Estimated by a model fitted to DFT

crystal	theory	remark	work of separation W_sep [J/m²]
I41md NbP(101) on Fm-3m SrSe(100)	ML-estimated r2SCAN+rVV10	this method failed a lab check: work of separation	0.78
orthorhombic Cu₂SnTe₃(010)/tetragonal BaSe₃(100)	ML-estimated r2SCAN+rVV10	this method failed a lab check: work of separation	0.34
cubic Nb₃Pt(110)/tetragonal TaP(103)	ML-estimated r2SCAN+rVV10	-	3.97
fcc Cu(110)/monoclinic Ir₄Si₅(101̄)	ML-estimated r2SCAN+rVV10	-	3.24
Im-3m Mo(100) on Fddd TiGe2(111)	ML-estimated r2SCAN+rVV10	-	4.07
trigonal HfS₂(0001)/rhombohedral CaCN₂(112̄0)	ML-estimated r2SCAN+rVV10	-	0.38
hexagonal MgB₂(101̄1)/tetragonal NiSi₃P₄(100)	ML-estimated r2SCAN+rVV10	this method failed a lab check: work of separation	1.71
rhombohedral Ni₃S₂(101̄1)/cubic TbHg(110)	ML-estimated r2SCAN+rVV10	-	2.31